Q: What does ML-r²SCAN give for the (110) facet of SrLa<sub>5</sub>BiS<sub>7</sub> (space group No. 1)?
A: The surface energy γ is 0.61 J m⁻².